Approximate values: calculated results with some random noise added.

For the binding energy (positive if they attract) (between neutral defects) of Va$_\text{O}$–Nb$_\text{Ti}$ in tetragonal STO (I4/mcm) (remark: sensitive to the host's soft mode; the perfect host can distort, which the reference lacks), approximate HSE06 hybrid DFT yields about -0.4 eV.
Modelling Hf on Al's site next to interstitial H in wurtzite AlN (P63mc) with approximate HSE06 hybrid DFT, one finds that the binding energy (positive if they attract) (between neutral defects) is 4.3 eV.
According to approximate HSE06 hybrid DFT, the binding energy (positive if they attract) (between neutral defects) for O$_\text{C}$–Ga$_\text{Si}$ in 4H-silicon carbide equals about 3.8 eV.
Approximate HSE06 hybrid DFT | Na$_\text{Sn}$–F$_\text{O}$ in alpha-tin monoxide | binding energy (positive if they attract) (between neutral defects) | 1.3 eV
For a system consisting of Ga$_\text{i}$–Be$_\text{Ga}$ in β-gallium(III) oxide (remark: Be_Ga–Ga_i(+2) has rearranged away from the named sites), the approximate HSE06 hybrid DFT binding energy (positive if they attract) (between neutral defects) is 5.1 eV.
For the binding energy (positive if they attract) (between neutral defects) for Cl on Se's site next to a vacancy of Se in 2H-WSe2 (P63/mmc), the approximate HSE06 hybrid DFT value is 0.88 eV.
The approximate HSE06 hybrid DFT functional places the binding energy (positive if they attract) (between neutral defects) for H$_\text{i}$–F$_\text{O}$ in c-indium(III) oxide at about -0.13 eV.
Evaluating the binding energy (positive if they attract) (between neutral defects) for Cd on In's site next to O on P's site in zinc-blende InP (F-43m) with approximate HSE06 hybrid DFT gives 2.3 eV.
In this work, the binding energy (positive if they attract) (between neutral defects) for Cl$_\text{i}$–Se$_\text{Si}$ in Si (silicon) at the approximate HSE06 hybrid DFT level is about 1.07 eV.
For H$_\text{i}$–La$_\text{Zr}$ in monoclinic zirconium dioxide (P2$_{1}$/c), the binding energy (positive if they attract) (between neutral defects) expected from approximate HSE06 hybrid DFT is 4.65 eV.
Question: For Ga$_\text{In}$–C$_\text{O}$ in bixbyite indium(III) oxide (Ia$\bar{3}$), what is the binding energy (positive if they attract) (between neutral defects) in approximate HSE06 hybrid DFT? Answer: 0.8 eV.
Method: approximate HSE06 hybrid DFT; property: binding energy (positive if they attract) (between neutral defects); structure: C$_\text{P}$–C$_\text{P}$ in InP (indium phosphide) (remark: the host may rearrange around C_P–C_P(0)); value: 1.66 eV.
Going by approximate HSE06 hybrid DFT, the binding energy (positive if they attract) (between neutral defects) for Be$_\text{C}$–B$_\text{C}$ in cubic diamond (carbon) should be about 2.35 eV.
For Si on La's site next to Sr on La's site in hexagonal La2O3 (P-3m1), approximate HSE06 hybrid DFT gives the binding energy (positive if they attract) (between neutral defects) as about 4.35 eV.
